Compound & Functional & Remark & Electron Schottky barrier [eV] \\
\hline
Fm-3m Pd(100) on Fm-3m CaO(100) & ML-r2SCAN+rVV10 with HSE06 band edges & this method failed a lab check & 2.94 \\
P4/mbm Nb3Si2(111) on R-3m GeSb2Te4(0001) & ML-r2SCAN+rVV10 with HSE06 band edges & this method failed a lab check & 0.05 \\
tetragonal TaP(103)/perovskite CaSnO$_3$(010) Schottky contact, lattice match 4 & ML-r2SCAN+rVV10 with HSE06 band edges & this method failed a lab check & 0.92 \\
orthorhombic Co$_2$Si(100)/ferroelectric orthorhombic ZrO$_2$(100) Schottky contact & ML-r2SCAN+rVV10 with HSE06 band edges & this method failed a lab check & 1.60 \\
fcc Rh(100)/CaFe2O4-type SrIn$_2$O$_4$(100) Schottky contact & ML-r2SCAN+rVV10 with HSE06 band edges & this method failed a lab check & 0.75 \\
P63/mmc AuSn(10-10) on Pm-3m BaSnO3(110), fit 3 & ML-r2SCAN+rVV10 with HSE06 band edges & this method failed a lab check & -0.41 \\
cubic Co$_2$MnSi(110)/rhombohedral Bi$_2$Te$_3$(0001) Schottky contact & ML-r2SCAN+rVV10 with HSE06 band edges & this method failed a lab check & -0.72 \\
Im-3m Na(110) on F-43m HfPdSn(100) & ML-r2SCAN+rVV10 with HSE06 band edges & this method failed a lab check & 0.13 \\
P42/mnm IrO2(110) on P-4m2 Ga2AsP(100) [zincblende (110)] & ML-r2SCAN+rVV10 with HSE06 band edges & this method failed a lab check & 1.17 \\
fcc Ag(100)/orthorhombic Sr$_2$In$_2$O$_5$(100) Schottky contact, lattice match 2 & ML-r2SCAN+rVV10 with HSE06 band edges & this method failed a lab check & 1.46 \\
bcc Ta(110)/orthorhombic PdS$_2$(001) Schottky contact & ML-r2SCAN+rVV10 with HSE06 band edges & this method failed a lab check & 0.42 \\
hexagonal Ti$_2$AlC(0001)/pyrite-type PtAs$_2$(100) Schottky contact & ML-r2SCAN+rVV10 with HSE06 band edges & this method failed a lab check & 0.31 \\